(010) orthorhombic Ca7Ag21BiAu3 surface (Cmcm) by ML-r²SCAN => adsorption energy of Cl by r2SCAN -2.06 eV
(11-1) monoclinic InRuO4 surface (P21/c) by ML-r²SCAN => adsorption energy of Cl by r2SCAN 0.06 eV
(10-11) rhombohedral YSc2Pd4In surface (R-3m) by ML-r²SCAN => adsorption energy of O by r2SCAN -2.16 eV
Ti4V2Si3Ge (I41/amd), (001) surface by an ML model of the study of adsorption in HSE06+D4 (starting from r²SCAN+rVV10's structures) => adsorption energy of O by HSE06+D4 -1.84 eV
(100) tetragonal SrPdSi3 surface (I4mm) by ML-r²SCAN => adsorption energy of O by r2SCAN -1.85 eV
(10-11) rhombohedral LiSr3TaO6 surface (R-3c) by ML-RPBE => adsorption energy of S by RPBE -0.21 eV
(10-14) rhombohedral MgTiN2 surface (R-3m) by an ML model of the study of adsorption in HSE06+D4 (starting from r²SCAN's structures) => adsorption energy of H by HSE06+D4 -0.24 eV
Cr6Ge2B8IBr2 (P-1), (001) surface by an ML model of the study of adsorption in HSE06+D4 (starting from r²SCAN's structures) => adsorption energy of H by HSE06+D4 -0.12 eV
(11-20) rhombohedral Zn2Ru3Th2 surface (R3m) by ML-BEEF-vdW, on RPBE's structures => adsorption energy of O by BEEF-vdW -1.71 eV
(111) tetragonal Ti5Rh4Ir surface (P4/mmm) by ML-RPBE => adsorption energy of O by RPBE -2.15 eV
(001) tetragonal CaZr4N4 surface (I4/m) by ML-RPBE => adsorption energy of C by RPBE 0.28 eV
(105) tetragonal CaNi4Ir11Ru12 surface (I4/mmm) by ML-r²SCAN => adsorption energy of S by r2SCAN -2.83 eV
(131) monoclinic La4RuPd2 surface (C2/m) by ML-BEEF-vdW, on RPBE's structures => adsorption energy of CO by BEEF-vdW -1.78 eV
MgAlSbS (R3m), (11-20) surface by ML-RPBE => adsorption energy of Cl by RPBE -1.10 eV
(01-12) rhombohedral Ni7Tc surface (R-3m) by ML-RPBE => adsorption energy of O by RPBE -0.15 eV
TaMo3Mg2C2 (P3m1), (11-20) surface by ML-RPBE => adsorption energy of O by RPBE -2.20 eV